In place of calculations or measurements, all entries below give a machine-learned model's estimate of what the named method would yield. Some random noise has been added.

Question: For a substitutional Bi atom directly beside one B atom in an interstitial position in diamond, what is the neutral binding energy (referenced to the two isolated neutral defects, positive if pairing is favoured) in ML-HSE06? Answer: about 1.8 eV.
Note that the ML-r2SCAN+rVV10 relaxed separation work for Ir(001) in contact with scheelite-type LiYF4(112) across an interface containing 2.1 B atoms per square nanometre (remark: this method failed a lab check: a work of adhesion's change between two substrates) is 0.7 J/m².
Entry for the TiAl(101)/polar orthorhombic hafnia-type HfO2(110) interface after the addition of 2.1 atoms/nm² of F (remark: not checked against measurements): ML-r2SCAN relaxed separation energy per unit area = 1.4 J/m2.
Q: What is the ML-r2SCAN bulk-to-interface transfer energy (dopant energy at the best interface site minus that in the semiconductor) for a single Pd interstitial sitting between the NiGe (MnP type) film and the SiGe(001) surface (remark: an idealized interface)? A: -1.73 eV.
In the ML-r2SCAN description of the Ni interstitial at an interface site in the ScNiSi/Si(111) stack (remark: an idealized interface), the interface segregation energy (referenced to the dopant inside the semiconductor, negative if the best interface site attracts it) is about -0.9 eV.
System: interstitial vanadium in the interfacial region of CaGe (CrB type)/SiGe(001) (remark: an idealized interface); functional: ML-r2SCAN; segregation energy (dopant energy at the best interface site minus that inside the semiconductor): -1.4 eV.
In the ML-HSE06 description of one Zn atom in place of a host Si atom in the first coordination shell of one Li atom in place of a host Zr atom in ZrSiO4 (I41/amd), the pair binding strength (energy by which the neutral pair lies below its separate neutral constituents) is 0.01 eV.
Using ML-r2SCAN, we find that the interfacial dopant segregation energy for Zn occupying one Ge site sitting between the TiSi (FeB type) film and the Ge(111) surface (remark: an idealized interface) is -0.8 eV.
ML-r2SCAN predicts the segregation energy (negative when the best interface site is more stable than a site inside the semiconductor) for interstitial Li at the interface between Hf2Ga3 and Si(110) (remark: an idealized interface) to be about -0.9 eV.
Modelling a single N interstitial at an interface site in the Pd2Ga/Si(110) stack (remark: an idealized interface) with ML-r2SCAN, one finds that the interfacial segregation energy (energy at the preferred interface site, taking the semiconductor interior as zero) is -1.2 eV.
The ML-HSE06 value of the binding energy (separated minus paired, all defects neutral) for a single Mn adatom immediately neighbouring a vacancy left by a missing S atom in monolayer WS2 is about 3.1 eV.
